Q: What does ML-r²SCAN+rVV10 with HSE06 band edges give for Pm-3m ScPt3(100) on C2/m Rh2Ge2O7(110) (remark: this method failed a lab check)?
A: The Schottky barrier to the conduction band is 0.96 eV.

Task: estimate the ML-r²SCAN+rVV10 with HSE06 band edges result for a film of fcc Ni(111) on tetragonal WO3(001) (remark: this method failed a lab check).
Answer: Schottky barrier to the conduction band -0.66 eV

Q: What does ML-r²SCAN+rVV10 with HSE06 band edges give for a film of fcc Ni(110) on rhombohedral Ca2Pt3O8(0001) (remark: this method failed a lab check)?
A: The Schottky barrier to the conduction band is 1.14 eV.

Task: estimate the ML-r²SCAN+rVV10 with HSE06 band edges result for a film of tetragonal Ni2B(101) on tetragonal ZnGeP2(110), fit 2 (remark: this method failed a lab check).
Answer: Schottky barrier to the conduction band 1.11 eV

Task: estimate the ML-r²SCAN+rVV10 with HSE06 band edges result for a film of cubic TbHg(100) on rock-salt CdO(100) (remark: this method failed a lab check; 4f levels left out).
Answer: Schottky barrier to the conduction band -1.07 eV

Q: What does ML-r²SCAN+rVV10 with HSE06 band edges give for a film of hexagonal Ti(0001) on trigonal Ge2As2Te5(0001) (remark: this method failed a lab check)?
A: The Schottky barrier to the conduction band is -0.03 eV.

Q: What does ML-r²SCAN+rVV10 with HSE06 band edges give for a film of monoclinic TaAs2(20-1) on zircon-type HfSiO4(101) (remark: this method failed a lab check)?
A: The Schottky barrier to the conduction band is 4.87 eV.

Q: What does ML-r²SCAN+rVV10 with HSE06 band edges give for a film of fcc Au(100) on GaSe(0001) (P6_3/mmc) (remark: this method failed a lab check)?
A: The Schottky barrier to the conduction band is 0.66 eV.

Q: What does ML-r²SCAN+rVV10 with HSE06 band edges give for a film of cubic Nb3Pt(100) on rhombohedral MgAl2Se4(0001) (remark: this method failed a lab check)?
A: The Schottky barrier to the conduction band is 0.26 eV.

Task: estimate the ML-r²SCAN+rVV10 with HSE06 band edges result for P63/mcm Sc5Si3(10-10) on I41/a CaMoO4(112) (remark: this method failed a lab check).
Answer: Schottky barrier to the conduction band 0.39 eV

Q: What does ML-r²SCAN+rVV10 with HSE06 band edges give for a film of hexagonal Pt2Ge(10-10) on trigonal La2O2Se(01-11) (remark: this method failed a lab check)?
A: The Schottky barrier to the conduction band is 1.78 eV.

Q: What does ML-r²SCAN+rVV10 with HSE06 band edges give for a film of cubic SrHg(110) on monoclinic HfZrO4(001) [ferroelectric hafnia (100)] (remark: this method failed a lab check)?
A: The Schottky barrier to the conduction band is 1.06 eV.

Task: estimate the ML-r²SCAN+rVV10 with HSE06 band edges result for Fm-3m LaTe(100) on Pnma SrHfO3(001) (remark: this method failed a lab check).
Answer: Schottky barrier to the conduction band 0.94 eV

Task: estimate the ML-r²SCAN+rVV10 with HSE06 band edges result for Pm-3m Pd3Sn(110) on Fm-3m NaCl(110) (remark: this method failed a lab check).
Answer: Schottky barrier to the conduction band 2.66 eV

Task: estimate the ML-r²SCAN+rVV10 with HSE06 band edges result for a film of orthorhombic Pd3S(001) on tetragonal WO3(001) (remark: this method failed a lab check).
Answer: Schottky barrier to the conduction band -0.45 eV

Task: estimate the ML-r²SCAN+rVV10 with HSE06 band edges result for a film of fluorite-type NiSi2(110) on γ-Sr2GeSe4(100) (remark: this method failed a lab check).
Answer: Schottky barrier to the conduction band 0.91 eV

Q: What does ML-r²SCAN+rVV10 with HSE06 band edges give for a film of tetragonal WSi2(001) on rock-salt NaH(100) (remark: this method failed a lab check)?
A: The Schottky barrier to the conduction band is 1.93 eV.

Q: What does ML-r²SCAN+rVV10 with HSE06 band edges give for a film of trigonal Sc2C(0001) on rhombohedral BaTiO3(11-20) (remark: this method failed a lab check)?
A: The Schottky barrier to the conduction band is 0.23 eV.

Task: estimate the ML-r²SCAN+rVV10 with HSE06 band edges result for a film of hexagonal Ti5Si3(10-10) on tetragonal XeIF7(001) (remark: this method failed a lab check).
Answer: Schottky barrier to the conduction band 1.27 eV

Task: estimate the ML-r²SCAN+rVV10 with HSE06 band edges result for P63/mmc Co(10-10) on F-43m ZnS(100) (remark: this method failed a lab check).
Answer: Schottky barrier to the conduction band 1.92 eV

Q: What does ML-r²SCAN+rVV10 with HSE06 band edges give for a film of rutile IrO2(100) on Sr2Ga2O5(001) (P2_1/c) (remark: this method failed a lab check)?
A: The Schottky barrier to the conduction band is 1.93 eV.

Task: estimate the ML-r²SCAN+rVV10 with HSE06 band edges result for P63/mcm Sc5Si3(0001) on Pm-3m Ca3BiN(110) (remark: this method failed a lab check).
Answer: Schottky barrier to the conduction band 0.37 eV

Task: estimate the ML-r²SCAN+rVV10 with HSE06 band edges result for a film of bcc Na(110) on rhombohedral RbErO2(0001) (remark: this method failed a lab check; 4f levels left out).
Answer: Schottky barrier to the conduction band 4.43 eV

Task: estimate the ML-r²SCAN+rVV10 with HSE06 band edges result for a film of tetragonal CoPt(101) on orthorhombic LaYO3(110) (remark: this method failed a lab check).
Answer: Schottky barrier to the conduction band 3.35 eV

Q: What does ML-r²SCAN+rVV10 with HSE06 band edges give for a film of monoclinic CuAl(11-2) on trigonal CaMg2As2(0001) (remark: this method failed a lab check)?
A: The Schottky barrier to the conduction band is 0.95 eV.

Task: estimate the ML-r²SCAN+rVV10 with HSE06 band edges result for a film of hexagonal Cr2AlC(0001) on cubic SrS(100) (remark: this method failed a lab check).
Answer: Schottky barrier to the conduction band 0.29 eV

Q: What does ML-r²SCAN+rVV10 with HSE06 band edges give for a film of tetragonal Hf2Si(101) on orthorhombic YBO3(100) (remark: this method failed a lab check)?
A: The Schottky barrier to the conduction band is 2.49 eV.

Q: What does ML-r²SCAN+rVV10 with HSE06 band edges give for a film of rhombohedral Bi3Se4(0001) on tetragonal ZrO2(100) (remark: this method failed a lab check)?
A: The Schottky barrier to the conduction band is 3.33 eV.

Q: What does ML-r²SCAN+rVV10 with HSE06 band edges give for a film of fcc Pb(111) on orthorhombic YCuS2(100) (remark: this method failed a lab check)?
A: The Schottky barrier to the conduction band is 0.69 eV.

Task: estimate the ML-r²SCAN+rVV10 with HSE06 band edges result for a film of tetragonal MnIr(101) on cubic Cs2PtCl6(100) (remark: this method failed a lab check).
Answer: Schottky barrier to the conduction band 0.98 eV

Task: estimate the ML-r²SCAN+rVV10 with HSE06 band edges result for a film of tetragonal YSi2(103) on tetragonal ScVO4(101) (remark: this method failed a lab check).
Answer: Schottky barrier to the conduction band 0.34 eV

Q: What does ML-r²SCAN+rVV10 with HSE06 band edges give for a film of orthorhombic Co2Si(001) on ScBr3(10-11) (P6_3/m) (remark: this method failed a lab check)?
A: The Schottky barrier to the conduction band is 1.18 eV.